Machine-learning estimates, not calculations

1. monoclinic HfO2 (P21/c), interstitial K next to interstitial N: estimated DFT-HSE06 complex binding energy for Fermi level at the host's own trapped hole's level (energy released on pairing) -0.22 eV
2. α-quartz silica (No. 154), (H(i) + Se(O)) complex: ML-DFT-HSE06 (remark: shallow levels aren't counted) (2+/+) charge transition level above the VBM 0.22 eV
3. SiC (F-43m), Zn migration by the vacancy mechanism, 3C, on C's site, paired with a vacancy of C, charge +2: surrogate DFT-r2SCAN migration barrier 5.13 eV